# A fitted model's guesses for real and hypothetical materials

Compound, Space group, Theory, Reflectance at 633 nm [%]
Fe7Al3, "C2/m, no. 12", ML-DFT (r2SCAN), 56.3
Si2RhSe6, "P-43m, no. 215", ML-r²SCAN+rVV10, 24.6